Machine-learning estimates, not calculations

[surrogate r2SCAN+rVV10] L12 VRh3 (100)/orthorhombic SrBi2Ta2O9 (100) stack (remark: this method failed a lab check: work of separation): work of separation = 3.34 J m-2
[surrogate r2SCAN+rVV10] Fm-3m KCl(110) on F-43m GaP(110): work of separation = 0.3 J m-2
[surrogate r2SCAN+rVV10] CrB-type NiB (111)/cubic CoSi2 (110) stack: work of separation = 3.4 J m-2
[surrogate r2SCAN+rVV10] anti-K2NiF4-type Ca4P2O (001)/cubic Y2Ti2O7 (100) stack: work of separation = 1.02 J m-2
[surrogate r2SCAN+rVV10] tetragonal Mo2B (211)/orthorhombic Pb2OClF (010) stack (remark: this method failed a lab check: work of separation): work of separation = 1.01 J m-2
[surrogate r2SCAN+rVV10] β-Li3Sb (111)/trigonal CaZn2P2 (0001) stack: work of separation = 0.95 J m-2
[surrogate r2SCAN+rVV10] rhombohedral Y2C (10-14)/α-BaCu2Se2 (001) stack (remark: this method failed a lab check: work of separation): work of separation = 2.47 J m-2
[surrogate r2SCAN+rVV10] cubic TiIr3 (110)/marcasite-type NiSb2 (010) stack: work of separation = 3.26 J m-2